Machine-learning estimates, not calculations

With ML-r²SCAN+rVV10, we obtain for ZrTe(11-20) grown on AgAlTe2(103) (remark: this method failed a lab check: work of separation) a work of separation of 1.1 J/m².
Calculations on YRh2(100) grown on c-BN(100) with ML-r²SCAN+rVV10 (remark: this method failed a lab check: work of separation) yield a work of separation of 3.32 J/m².
With ML-r²SCAN+rVV10, we obtain for Fm-3m Pt(100) on F-43m GaN(100) (remark: this method failed a lab check: work of separation) a work of separation of 4.38 J/m².
With ML-r²SCAN+rVV10, we obtain for PbSb2O6(10-12) grown on Bi2TeO6(010) a work of separation of 1.63 J/m².
Calculations on monoclinic MoO2(010) grown on ScPd3(100) with ML-r²SCAN+rVV10 yield a work of separation of 2.47 J/m².
Calculations on NiAl(110) on Pt-ended PtCoO2(0001) (delafossite structure) with ML-r²SCAN+rVV10 (remark: this method has passed no lab check, and failed one on pairs that react) yield a work of separation of 5.41 J/m².
Calculations on CrB(010) grown on KInTe2(100) with ML-r²SCAN+rVV10 (remark: this method failed a lab check: work of separation) yield a work of separation of 1.84 J/m².
Calculations on Sn(100) on SnO2(100) (rutile structure) with ML-r²SCAN+rVV10 (remark: this method failed a lab check: a work of adhesion's change between two substrates) yield a work of separation of 0.86 J/m².
With ML-r²SCAN+rVV10, we obtain for P4/nmm LaOF(001) on Fm-3m PbSe(100) a work of separation of 0.61 J/m².
Calculations on P6/mmm CoSn(20-21) on Immm Na2PtO2(001) with ML-r²SCAN+rVV10 (remark: this method failed a lab check: work of separation) yield a work of separation of 0.61 J/m².
With ML-r²SCAN+rVV10, we obtain for Pnma CoB(210) on Pm-3m SrTiO3(100) (remark: this method failed a lab check: work of separation) a work of separation of 1.52 J/m².
With ML-r²SCAN+rVV10, we obtain for La4O4Se3(100) grown on BiSe2(10-1) a work of separation of 0.77 J/m².
Calculations on Pm-3m MgAu(110) on Fm-3m YB12(110) with ML-r²SCAN+rVV10 yield a work of separation of 2.16 J/m².
With ML-r²SCAN+rVV10, we obtain for F-43m BeS(110) on P-4m2 InGaP2(112) [zincblende (110)] a work of separation of 0.24 J/m².
With ML-r²SCAN+rVV10, we obtain for Pnma Ir2Si(001) on P-1 HfZrO4(001) [baddeleyite (001)] (remark: this method failed a lab check: work of separation) a work of separation of 1.64 J/m².
With ML-r²SCAN+rVV10, we obtain for Ru5Si3(110) grown on ScPd3(110) a work of separation of 4.21 J/m².
Calculations on CsGeI3(11-20) grown on tetragonal PbTiO3(100) with ML-r²SCAN+rVV10 yield a work of separation of 0.26 J/m².
Calculations on R-3m Bi(0001) on I41/amd YSi2(101) with ML-r²SCAN+rVV10 yield a work of separation of 0.74 J/m².
With ML-r²SCAN+rVV10, we obtain for TiAl(101) grown on ZnSe(110) (remark: this method failed a lab check: work of separation) a work of separation of 1.52 J/m².
With ML-r²SCAN+rVV10, we obtain for RbYS2(0001) grown on BaTiF6(11-20) a work of separation of 0.26 J/m².
Calculations on Cu(111) on B-ended MoB2(0001) (rhombohedral MoB2 structure) with ML-r²SCAN+rVV10 (remark: this method has passed no lab check, and failed one on pairs that react) yield a work of separation of 3.25 J/m².
With ML-r²SCAN+rVV10, we obtain for Pt(001)/SnO(001) (remark: this method failed a lab check: a work of adhesion's change between two substrates) a work of separation of 2.55 J/m².
Calculations on HfSi2(001) grown on Ni2Ge(100) with ML-r²SCAN+rVV10 yield a work of separation of 3.23 J/m².
With ML-r²SCAN+rVV10, we obtain for Pt2B(0001) grown on TaO2(100) a work of separation of 1.54 J/m².
Calculations on BaNb7O9(001) grown on Zr3Te(100) with ML-r²SCAN+rVV10 yield a work of separation of 2.06 J/m².
With ML-r²SCAN+rVV10, we obtain for CoSi(111) grown on Ti2AlN(0001) a work of separation of 5.35 J/m².
With ML-r²SCAN+rVV10, we obtain for ScB2(11-20) grown on CaI2(0001) (remark: this method failed a lab check: work of separation) a work of separation of 0.31 J/m².
Calculations on I4/mmm NbGa3(001) on Fdd2 Y3Ge5(011) with ML-r²SCAN+rVV10 yield a work of separation of 2.16 J/m².
With ML-r²SCAN+rVV10, we obtain for Pm(0001) grown on Pt2Te3(0001) a work of separation of 1.98 J/m².
With ML-r²SCAN+rVV10, we obtain for SrTiO3(100) grown on OsP2(101) a work of separation of 1.3 J/m².
With ML-r²SCAN+rVV10, we obtain for Fm-3m BaF2(110) on Pm-3m Sr3BiN(110) a work of separation of 0.74 J/m².
Calculations on ThNi2(10-11) grown on Hf2Si(211) with ML-r²SCAN+rVV10 yield a work of separation of 3.45 J/m².